ML-r2SCAN meta-GGA predicts that the Mn-Ni-Pd compound MnNiPd₂ in I-4m2 has a resistivity times mean free path of 12.1 ×10⁻¹⁶ Ω m².